Neural-network predictions for real and hypothetical materials

(010)-oriented ZrAl₂BaTe₆ surface [C2/c]; ML-r2SCAN; adsorption energy of H by r2SCAN 0.63 eV
(10-10)-oriented Ti₂GeN surface [P6₃/mmc]; ML-r2SCAN; adsorption energy of Cl by r2SCAN -1.89 eV
(010)-oriented Nb₂Mn₄O₉ surface [Cc]; ML-RPBE; adsorption energy of N by RPBE 1.24 eV
(201)-oriented Zr₇MnO₁₆ surface [P2/m]; an ML model of the study of adsorption in HSE06+D4 (starting from r2SCAN+rVV10's structures); adsorption energy of C by HSE06+D4 3.68 eV
(10-14)-oriented InAu₄P₁₀ surface [R3m]; an ML model of the study of adsorption in HSE06 (starting from r2SCAN's structures); adsorption energy of Cl by HSE06 -0.78 eV
(121)-oriented MoTeSe surface [Pnma]; ML-r2SCAN; adsorption energy of F by r2SCAN -0.63 eV
(010)-oriented Ag₂RuLa₂ surface [Cmcm]; ML-RPBE; adsorption energy of N by RPBE -0.28 eV
(112)-oriented AlCr₅ surface [Imm2]; an ML model of the study of adsorption in HSE06+D4 (starting from r2SCAN's structures); adsorption energy of OH by HSE06+D4 -1.71 eV
(10-10)-oriented Hf₃S₄ surface [P6₃/m]; ML-r2SCAN; adsorption energy of H2O by r2SCAN -1.62 eV
(12-1)-oriented MoNb₃Te₈ surface [Pm]; ML-RPBE; adsorption energy of N by RPBE 0.44 eV
(110)-oriented Sn₄Rh₄Sr₃ surface [I-43m]; ML-RPBE; adsorption energy of H by RPBE -0.57 eV
(010)-oriented Ni₃Cr₂Pu₆Ca₃N₁₄ surface [Cmcm]; ML-r2SCAN; adsorption energy of F by r2SCAN -1.73 eV
(0001)-oriented Gd₃KO₆ surface [P6₃/m]; ML-RPBE; adsorption energy of H by RPBE -0.41 eV
(10-12)-oriented Ti₂HfC₃ surface [P-3m1]; ML-RPBE; adsorption energy of H by RPBE -0.55 eV
Y3AmMgO6 [Cmcm], (130) surface; ML-BEEF-vdW, on RPBE's structures; adsorption energy of O by BEEF-vdW -2.29 eV
(010)-oriented PdLa₂Se₃ surface [Pnma]; ML-RPBE; adsorption energy of CO by RPBE -0.47 eV